rhombohedral KIF2 [R-3m]
functional: ML-r²SCAN+rVV10, quasi-harmonic to first order
r²SCAN orientation-averaged coefficient of linear thermal expansion at 300 K: 32.9 ppm/K

ZnCrRhO4 [P4122]
functional: ML-r²SCAN+U
average electron effective mass: 1.19 mₑ

NbIr on Si(111)
functional: ML-r²SCAN with HSE06 band edges
remark: this method failed a lab check
electron Schottky barrier: 0.52 eV

monoclinic Ga8SbAs7 [C2]
functional: ML-HSE06 with spin-orbit coupling where it matters, averaged at 300 K, over all directions
avg. m_h* at the HSE06 level: 0.34 mₑ